Machine-learning estimates for materials that may not exist:

Formula  Space group  Case  Method  κL (isotopically pure) [W m-1 K-1]
KBr  Fm-3m  at 300 K  ML-r²SCAN+rVV10  3.22
tetragonal TaLaNaKO₅  P4/nmm, #129  300 K  ML-DFT-r2SCAN  2.63
monoclinic Tl₂Mg₂Te₂S₃  P2₁, #4  300 K  ML-r²SCAN+rVV10  0.77
tetragonal Mn₂TbO₄Cl  P4/mmm, #123  300 K  ML-DFT-r2SCAN  7.9